Output of a DFT surrogate for possibly hypothetical materials (not simulated directly):

ML-PBEsol with spin–orbit coupling run on Pt2SnGe2 (C2/m) finished: resistivity at 300 K = 23.0 μΩ cm
ML-hybrid DFT (HSE06) run on ordered CuTe0.5Se1.5 (Cc) finished: energy of formation = -0.13 eV per atom